Estimates, from a fitted model

For each compound: ML-estimated bulk modulus K [GPa]; ML-estimated volume per atom [Å³]
NaEuFe4P4: 76 15.29
Mn2Fe [I4/mcm, No. 140]: 130 12.08
trisodium heptaphosphide: 21 23.0
V3N0.88O0.22: 230 11.35
Bi3ReO8: 59 14.57
TmRu4Sb12: 100 23.1
Re0.7Os0.3 [P6_3/mmc, No. 194]: 380 14.40
CaP8: 43 20.3
In3ZnSe: 40 26.2
Co2MoRu2: 270 12.82
Zn0.25Be0.75As: 80 16.04
Ni0.19Zn0.81O: 170 10.53
PrSrAsO0.87F0.13: 70 23.1
InSmS3: 78 22.0
ytterbium trihydride: 56 9.41
Ta0.97W0.03: 200 18.02
GdO: 150 14.79
GeAlNi2 [Fm-3m, No. 225]: 160 12.00
La5Ga2.94Eu0.06: 45 30.1
Mn2Eu2Se2O3: 90 16.64
Pb2Cu3Ba3IN9 [C222_1, No. 20]: 55 18.90
SSr4N4: 59 20.3
La4Ce2O: 38 31.6
ZnCl2O6: 21 14.31